Sr₂ZnGa₂Ge₉ [C2/m, #12] by ML-r²SCAN => ΔEf -0.26 eV per atom
Ag₄P₂Se₆ [C2/m, #12] by ML-r2SCAN+rVV10 => shear modulus of elasticity 12.2 GPa
EuLaGeO₅ [Pbam, #55], (201) surface by ML-r²SCAN => ionization energy 5.27 eV
In₂UZnC [P4/mmm, #123] by ML-r²SCAN => shear modulus of elasticity 57 GPa
silica (SiO₂) [C2/c, #15], Al substitutional on Si, in the growth regime where the defect forms most readily by ML-r2SCAN with HSE06 band edges (remark: further charges may be stable) => formation energy ΔEf with the Fermi level at the center of the bandgap 0.29 eV
BaAlZn₄ [F4̄3m, #216] by ML-r²SCAN => resistivity ρ at 300 K 35.8 micro-ohm cm
PbLa₂S₄ [Fd3̄m, #227] by ML-HSE06 => estimated electronic band gap 2.87 eV
amorphous SiO₂–HfO₂ dielectric stack incorporating a layer of Ba–Al–O with cation fractions of 75% Ba and 25% Al by ML-r²SCAN (remark: a learned potential made the glass; this method failed a lab check; the HfO2 is largely crystalline) => threshold voltage shift -1.076 V
Mo₅CoMg₂ [P4̄m2, #115] by ML-r²SCAN => estimated electronic band gap 0.00 eV
Cu₃Pd₃S₈ [R3̄m, #166], (101̄4) surface by ML-r²SCAN => specific surface energy 0.57 J/m²
monolayer α-In₂Se₃ (tetrahedral In down) on a Co(0001) electrode by ML-r2SCAN+rVV10 with HSE06 band edges (remark: this method failed a lab check) => ΦBn 0.14 eV
CsTaWN₄ [P31m, #157], neutral vacancy on the N sublattice, N-rich by ML-r²SCAN => E_form 2.87 eV
Ca₃Mo₂Si₃O₁₂ [Ia3̄d, #230] by ML-HSE06 => clamped-ion dielectric permittivity ε(∞) 3.48
HfNi₂P₂ [P3̄m1, #164], (101̄3) surface by ML-r²SCAN => workfunction 4.53 eV
Ba₂Mg₈ZnGe₃ [Cmmm, #65], (221) surface by ML-RPBE => O adsorption energy (RPBE) -1.94 eV
LaN(100) with an AlN(0001)B overlayer by ML-r2SCAN+rVV10 with HSE06 band edges => barrier height for holes going from AlN to LaN -1.65 eV